Estimated by a model fitted to DFT

Within ML-predicted r2SCAN+rVV10, the lead(001)/niobium pentoxide (111) (B-type pentoxide structure) interface (remark: this method failed a lab check: a work of adhesion's change between two substrates) is found to have a reversible work per unit area to separate the interface into two free surfaces of 0.4 J m⁻².
Pt3Sn(111) on MoSi-ended Mo3Si(001) (A15 structure) was studied in ML-predicted r2SCAN+rVV10 (remark: this method has passed no lab check, and failed one on pairs that react), where its reversible work per unit area to separate the interface into two free surfaces equals 3.7 J m⁻².
Within ML-predicted r2SCAN+rVV10, a film of ruthenium diboride (110) on silicon(100) (remark: this method failed a lab check: work of separation) is found to have a work per unit area to separate the interface into two free surfaces of 2.4 J m⁻².
a film of titanium monoxide (001) on SrMg(110) was studied in ML-predicted r2SCAN+rVV10, where its work per unit area to separate the interface into two free surfaces equals 1.7 J m⁻².
a film of tin(100) on ScAl₃C₃(0001) was studied in ML-predicted r2SCAN+rVV10 (remark: this method failed a lab check: work of separation), where its work per unit area to separate the interface into two free surfaces equals 1.8 J m⁻².
Cmcm NiB(110) on P4/nmm CaHCl(001) was studied in ML-predicted r2SCAN+rVV10 (remark: this method failed a lab check: work of separation), where its work per unit area to separate the interface into two free surfaces equals 0.6 J m⁻².
the thallium(0001)/niobium pentoxide (110) (B-type pentoxide structure) interface was studied in ML-predicted r2SCAN+rVV10 (remark: this method failed a lab check: a work of adhesion's change between two substrates), where its reversible work per unit area to separate the interface into two free surfaces equals 0.6 J m⁻².
Within ML-predicted r2SCAN+rVV10, a film of LaCd(100) on potassium(111) is found to have a work per unit area to separate the interface into two free surfaces of 0.7 J m⁻².
a film of silver(100) on LaPb₃(111) was studied in ML-predicted r2SCAN+rVV10, where its work per unit area to separate the interface into two free surfaces equals 1.6 J m⁻².
Within ML-predicted r2SCAN+rVV10, a film of niobium(110) on LaPt₂(110) is found to have a work per unit area to separate the interface into two free surfaces of 3.6 J m⁻².
a film of magnesium(0001) on yttrium phosphide (100) was studied in ML-predicted r2SCAN+rVV10, where its work per unit area to separate the interface into two free surfaces equals 0.9 J m⁻².
Within ML-predicted r2SCAN+rVV10, a film of tetragonal molybdenum dioxide (100) on nickel carbide (011̄2) is found to have a work per unit area to separate the interface into two free surfaces of 1.9 J m⁻².
Within ML-predicted r2SCAN+rVV10, a film of Al₆Ge₅(101̄1) on hexagonal gallium nitride (112̄0) is found to have a work per unit area to separate the interface into two free surfaces of 2.4 J m⁻².
a film of hexagonal cobalt(101̄1) on TaRu(101) was studied in ML-predicted r2SCAN+rVV10, where its work per unit area to separate the interface into two free surfaces equals 4.9 J m⁻².
Within ML-predicted r2SCAN+rVV10, a film of YbIn(110) on HfPdSn(100) (remark: this method failed a lab check: work of separation) is found to have a work per unit area to separate the interface into two free surfaces of 2.2 J m⁻².
a film of trimolybdenum silicide (110) on SrHg(111) was studied in ML-predicted r2SCAN+rVV10, where its work per unit area to separate the interface into two free surfaces equals 2.4 J m⁻².